Estimates, from a fitted model

Table. ML-estimated stiffness coefficient C44 [GPa].
F2: 1.66
Au0.06W0.94: 142
K0.5Cs0.5Cl: 5.3
Au$_5$Cr$_2$F$_{21}$: 10.3
R-3c TlCoO3: 58
GeO: 42.5
P63/mmc Ta2AlNi3: 90
CeC$_{0.75}$Si$_{0.25}$: 41.5
Cu$_3$Ga$_2$(SiO$_4$)$_3$: 74
tetragonal Li$_2$EuSi$_2$ (I4/mmm): 40.6
Rb$_3$Y$_2$Sc$_9$Se$_2$F$_{32}$: 29.7
BrN: 3.60
VGa$_2$: 75
As0.96P0.04: 20.1
Te$_{0.2}$O$_{0.8}$: 42.8
In$_{0.06}$Ga$_{0.94}$AgS$_2$: 24.2
cubic K$_2$AgBiCl$_6$ (Fm-3m): 7.5
Mg$_3$Al$_2$Ge$_3$O$_{12}$: 86
Pb$_{0.4}$Sn$_{0.6}$: 19.9
Pd$_{0.8}$Ru$_{0.2}$: 102
GaPd$_3$: 80
W$_{0.9}$Ta$_{0.1}$: 144
TaSi1.6Ga0.4: 124
Pt$_3$Si$_7$: 62
Ga$_{0.752}$Co$_{6.32}$W$_{0.88}$Se$_{0.048}$: 142
Mg$_{0.17}$Co$_{2.83}$O$_4$: 100
Ba$_2$MgSeO$_6$: 95
Fe$_3$NiNb$_2$O$_9$: 44.6
GeC: 178
NbCrSi: 139
CeAl$_2$As$_2$PO$_{12}$: 55
Mg$_2$Pb$_3$O$_8$: 56